Calculated results with some random noise added

When Ge at a Zr site beside Ge substituting for Zr in m-ZrO2 is calculated with approximate HSE06, the binding energy of the 0 complex is 0.52 eV.

We ran approximate HSE06 on Si in place of one La atom paired with Zr in place of one La atom in hexagonal La2O3 and found that its energy released by the reaction Si_La(+1) + Zr_La(+1) → Si_La–Zr_La(+2) is 0.11 eV.

We ran approximate HSE06 on Mg on Ga's site next to O on P's site in zinc-blende GaP and found that its binding energy (positive if they attract) (Mg_Ga(-1) + O_P(0) → Mg_Ga–O_P(-1)) is 1.15 eV.

We ran approximate HSE06 on a complex of the Si monovacancy and interstitial H at nearest-neighbour separation in Si2N2O [Cmc21] (remark: v_Si(-3) may not be converged; v_Si can rearrange into a lower defect) and found that its binding energy (positive if they attract) (v_Si(-3) + H_i(+1) → v_Si–H_i(-2)) is 4.24 eV.

When C on the O sublattice adjacent to interstitial Li in baddeleyite-type HfO2 is calculated with approximate HSE06 (remark: the host may rearrange around C_O–Li_i(+7); C_O–Li_i(+7) may not be converged; the host may rearrange around C_O(+6); C_O(+6) may not be converged), the binding energy (positive if they attract) (C_O(+6) + Li_i(+1) → C_O–Li_i(+7)) is -0.75 eV.

We ran approximate HSE06 on a complex of a Nb atom occupying a Mo site and O replacing a S atom in bulk 2H-MoS2 and found that its binding energy (positive if they attract) (Nb_Mo(-1) + O_S(0) → Nb_Mo–O_S(-1)) is 0.19 eV.

We ran approximate HSE06 on the Te_As substitutional defect and the S_As substitutional defect side by side in zinc-blende GaAs [F-43m] (remark: the host may rearrange around S_As–Te_As(0)) and found that its binding energy for all-neutral constituents is -0.46 eV.

We ran approximate HSE06 on a complex of an Al_Ti substitution and Nb replacing a Ti atom in anatase TiO2 [I41/amd] (remark: the host may rearrange around Al_Ti–Nb_Ti(+2); the host may rearrange around Al_Ti(+1)) and found that its stabilization energy of the pair in Al_Ti(+1) + Nb_Ti(+1) → Al_Ti–Nb_Ti(+2) is 0.32 eV.

We ran approximate HSE06 on the C_N-P_Si pair in β-Si3N4 [P63/m] and found that its binding energy (positive if they attract) (C_N(0) + P_Si(+1) → C_N–P_Si(+1)) is 1.26 eV.

When one F atom in place of a host O atom directly beside interstitial H in cubic Sc2O3 [Ia-3] is calculated with approximate HSE06, the reaction energy gain for F_O(-1) + H_i(-1) → F_O–H_i(-2) is 0.08 eV.

We ran approximate HSE06 on the Al-on-Y substitution directly beside a single N atom replacing O in bixbyite Y2O3 and found that its stabilization energy of the pair in Al_Y(0) + N_O(+2) → Al_Y–N_O(+2) is 2.08 eV.

When Zn on Al's site next to interstitial H in wurtzite AlN is calculated with approximate HSE06, the fixed-charge binding energy for Zn_Al(-1) + H_i(+1) → Zn_Al–H_i(0) is 1.76 eV.